Rough figures, taken from calculations and perturbed at random

approximate HSE06 gives N_O-Zn_Al in alpha-Al2O3 (remark: the host may rearrange around N_O–Zn_Al(+3)) a (+3/+2) triple donor level above the valence band of 1.22 eV.